## MoH4ZnPO3F in P21/c
ML-r²SCAN and r²SCAN+rVV10 results
optical dielectric constant: 3.07

## potassium metavanadate in R3m
ML-r²SCAN results
remark: without LO-TO splitting
top zone-centre optical mode: 858 1/cm

## LiLaSn2 intermetallic in Cmcm
ML-r²SCAN results
bulk modulus B_0: 49.7 GPa

## MgCdGe2As4 in I-4, Ca on Mg's site
ML-r²SCAN+rVV10 with HSE06 band edges results
remark: further charges may be stable
transition level ε(+1/0) measured from the VBM: 0.01 eV

## Pt2Ru2GaSi3 in Pm
ML-r²SCAN results
ΔE_f: -0.65 eV/atom

## Al0.125Ga0.875As0.875Sb0.125/ZnSe1−xTex (x = 0.1875) heterojunction, coherently strained to (001)-oriented GaAs
ML-HSE06 + spin-orbit coupling results
remark: this method failed a lab check
ΔE_v (Al0.125Ga0.875As0.875Sb0.125 relative to ZnSe0.8125Te0.1875): 0.72 eV

## ScAu4 intermetallic in I4/m
ML-r²SCAN+rVV10 results
estimated energy band gap: 0.00 eV

## Rb4Cu2SiTe5 in P212121
ML-r²SCAN results
bulk modulus B_0: 15.7 GPa